Surrogate-model predictions

1. cubic Ca(100) covered by orthorhombic Pd3Te2(010): ML-estimated r²SCAN+rVV10 work of separation (WoS) 2.7 J/m²
2. orthorhombic Ca2Ge(001) covered by orthorhombic InSbS3(001): ML-estimated r²SCAN+rVV10 work of separation (WoS) 1.6 J/m²
3. tetragonal FeGa3(101) covered by rhombohedral LiPb(11-20): ML-estimated r²SCAN+rVV10 (remark: this method failed a lab check: work of separation) work of separation (WoS) 1.5 J/m²
4. orthorhombic BiInO3(100) covered by pyrite-type PdAs2(100): ML-estimated r²SCAN+rVV10 (remark: this method failed a lab check: work of separation) work of separation (WoS) 1 J/m²
5. Fm-3m DyH2(111) on Cmc21 MoP2(021): ML-estimated r²SCAN+rVV10 work of separation (WoS) 2.1 J/m²
6. trigonal Mg3Sb2(0001) covered by L12 ScRh3(100): ML-estimated r²SCAN+rVV10 (remark: this method failed a lab check: work of separation) work of separation (WoS) 3 J/m²
7. orthorhombic AlGaN2(100) [wurtzite (11-20)] covered by orthorhombic Na2PtO2(011): ML-estimated r²SCAN+rVV10 work of separation (WoS) 0.7 J/m²
8. cubic antiperovskite Na3OCl(110) covered by rhombohedral KNdTe2(10-14): ML-estimated r²SCAN+rVV10 work of separation (WoS) 0.8 J/m²
9. hexagonal TlInS2(10-12) covered by cubic Ar(110): ML-estimated r²SCAN+rVV10 work of separation (WoS) 0.2 J/m²
10. cubic Sc3InN(100) covered by rhombohedral As(0001): ML-estimated r²SCAN+rVV10 work of separation (WoS) 1.8 J/m²
11. tetragonal Mn3Ga(001) covered by tetragonal Pd4Se(110): ML-estimated r²SCAN+rVV10 work of separation (WoS) 3.8 J/m²
12. body-centered cubic Ta(100) covered by tetragonal CuAl2(110): ML-estimated r²SCAN+rVV10 work of separation (WoS) 3.8 J/m²
13. zinc-blende BN(110) covered by trigonal Ni2In3(01-11): ML-estimated r²SCAN+rVV10 (remark: this method failed a lab check: work of separation) work of separation (WoS) 0.7 J/m²
14. orthorhombic LaLuO3(100) covered by face-centered cubic Pt(100): ML-estimated r²SCAN+rVV10 (remark: this method failed a lab check: work of separation) work of separation (WoS) 1.9 J/m²
15. orthorhombic Bi2SiO5(110) covered by C49 HfGe2(010): ML-estimated r²SCAN+rVV10 (remark: this method failed a lab check: work of separation) work of separation (WoS) 1.8 J/m²
16. Zr(0001) bonded to thortveitite-type Y2Si2O7(110): ML-estimated r²SCAN+rVV10 (remark: this method failed a lab check: a work of adhesion's change between two substrates) interfacial cleavage energy 1.7 J/m²